Estimated by a model fitted to DFT

α-quartz SiO₂ (#154), Ga–Be defect pair (Ga_O–Beᵢ); ML-estimated HSE06; binding energy (positive if they attract) (Ga_O(+3) + Be_i(+2) → Ga_O–Be_i(+5)) -2.35 eV
zircon-type HfSiO₄, Sr–Hf defect pair (Sr_Hf–Hfᵢ); ML-HSE06; binding energy (positive if they attract) (Sr_Hf(-2) + Hf_i(+1) → Sr_Hf–Hf_i(-1)) 1.5 eV
zincblende BAs, Cu–vacancy pair moving on the B sublattice, q = -2; ML-estimated r²SCAN; migration barrier 3.28 eV
corundum (Al₂O₃), Cu–O defect pair (Cuᵢ–Oᵢ); ML-predicted HSE06; binding energy (positive if they attract) (Cu_i(-1) + O_i(-2) → Cu_i–O_i(-3)) 0.17 eV
InGaZnO₄ (#10), O–vacancy defect pair (O_Zn–V_Ga), ordered alloy structure; ML-predicted HSE06 (remark: shallow levels aren't counted); transition level above valence band (+2/+1) 0.83 eV
hexagonal GeO₂, K–Li defect pair (Kᵢ–Liᵢ); ML-estimated HSE06; binding energy (positive if they attract) (K_i(-1) + Li_i(+1) → K_i–Li_i(0)) 1.58 eV
4H-SiC (P63mc), B on Si's site next to Mg on C's site; ML-predicted HSE06; binding energy (positive if they attract) (B_Si(-1) + Mg_C(-2) → B_Si–Mg_C(-3)) -0.43 eV
wurtzite AlN, Li–P defect pair (Li_Al–P_N); ML-HSE06 (remark: shallow levels aren't counted); transition level above valence band (+3/+2) 1.17 eV
garnet Y₃Al₅O₁₂, Asᵢ diffusion, singly positive; ML-estimated HSE06; migration barrier 0.72 eV
monoclinic ZrO₂, Li–Mg defect pair (Li_Zr–Mg_Zr); surrogate HSE06; binding energy (positive if they attract) (between neutral defects) 1.13 eV
anatase TiO₂, V_Ti-mediated Zn_Ti diffusion, net charge -6; ML-estimated HSE06; migration barrier 2.11 eV
alpha-GaN, Be–Cl defect pair (Be_Ga–Clᵢ); ML-HSE06; binding energy (positive if they attract) (Be_Ga(-1) + Cl_i(+1) → Be_Ga–Cl_i(0)) 1.74 eV
Si-I, Se–Co defect pair (Se_Si–Coᵢ); ML-estimated HSE06; binding energy (positive if they attract) (Se_Si(0) + Co_i(0) → Se_Si–Co_i(0)) 0.63 eV
rock-salt TaC, V_Ta-mediated Mo_Ta diffusion; estimated r²SCAN; migration barrier 5 eV
HfO2 (Pca21), Se on O's site next to interstitial Li; estimated HSE06 (remark: shallow levels aren't counted); transition level above valence band (+3/+1) 1.65 eV
diamond-cubic Ge, V_Ge-mediated Ag_Ge diffusion, doubly positive; ML-predicted HSE06; migration barrier 1.13 eV
2H-WSe2 (P63/mmc), Sn on W's site next to a vacancy of Se; ML-predicted HSE06; binding energy (positive if they attract) (Sn_W(0) + v_Se(0) → Sn_W–v_Se(0)) 0.63 eV
zinc-blende Si₀.₅Ge₀.₅ (#216), P–Co defect pair (P_Ge–Coᵢ), ordered alloy structure; estimated HSE06 (remark: shallow levels aren't counted); transition level above valence band (+2/+1) 0.57 eV
zinc-blende GaSb, Si–Zr defect pair (Si_Sb–Zr_Ga); ML-HSE06; binding energy (positive if they attract) (between neutral defects) 1.12 eV
zinc-blende GaP (#216), Ti–vacancy defect pair (Ti_Ga–V_P); estimated HSE06 (remark: shallow levels aren't counted); transition level above valence band (+2/+1) 0.49 eV
zinc-blende InP (F-43m), As on In's site next to Na on In's site; ML-estimated HSE06; binding energy (positive if they attract) (between neutral defects) 2.35 eV
hexagonal La₂O₃ (#164), N–N defect pair (Nᵢ–Nᵢ); estimated HSE06; binding energy (positive if they attract) (between neutral defects) 1.18 eV
periclase (MgO), Ge–Ti defect pair (Ge_Mg–Ti_Mg); surrogate HSE06; binding energy (positive if they attract) (Ge_Mg(+2) + Ti_Mg(+2) → Ge_Mg–Ti_Mg(+4)) -1.57 eV
monoclinic Ga₂O₃, Ti–Ti defect pair (Ti_Ga–Ti_Ga); surrogate HSE06 (remark: shallow levels aren't counted); transition level below conduction band (+2/+1) 1.07 eV
wurtzite BeO, Pᵢ diffusion, triply positive; surrogate r²SCAN; migration barrier 1.98 eV
h-BN (P63/mmc), B on N's site next to Zn on B's site; estimated HSE06 (remark: shallow levels aren't counted); transition level above valence band (+2/+1) 1.23 eV
fluorite-type CoSi₂, Heᵢ diffusion; ML-estimated r²SCAN; migration barrier 0.52 eV
wurtzite ZnO (P63mc), vacancy of Zn next to interstitial Li; ML-HSE06 (remark: shallow levels aren't counted); transition level below conduction band (0/-1) 2.12 eV
zircon-type ZrSiO₄, I–Re defect pair (I_O–Re_Si); ML-estimated HSE06 (remark: shallow levels aren't counted); transition level above valence band (+3/+2) 2.45 eV
ZnTe (#216), Mo–vacancy defect pair (Mo_Zn–V_Te); ML-estimated HSE06; binding energy (positive if they attract) (Mo_Zn(0) + v_Te(0) → Mo_Zn–v_Te(0)) 0.59 eV
cubic Y₂O₃, vacancy–Li defect pair (V_O–Liᵢ); surrogate HSE06; binding energy (positive if they attract) (v_O(0) + Li_i(+1) → v_O–Li_i(+1)) 0.5 eV
zinc-blende ZnSe (#216), Cl–Na defect pair (Cl_Se–Naᵢ); surrogate HSE06; binding energy (positive if they attract) (between neutral defects) -0.06 eV